ML-DFT-r2SCAN gives a (001)-oriented surface of Ca2Zn2Ga (space group C2/m) a γ_surf of 0.73 J m-2.
ML-r2SCAN with hybrid band edges gives an a-Ti0.7Ga0.3O1.85/SiGe gate stack (remark: a learned potential made the glass; this method failed a lab check) a conduction band offset (insulator relative to the semiconductor) of 0.63 eV.